Machine-learning estimates, not calculations

ML-HSE06 gives the Co_{i}–Cu_{i} complex in diamond cubic Si (space group #227) a pairing energy (Co_{i}⁺¹ + Cu_{i}⁰ → (Co_{i}-Cu_{i})⁺¹, > 0 is attractive) of 0.29 eV.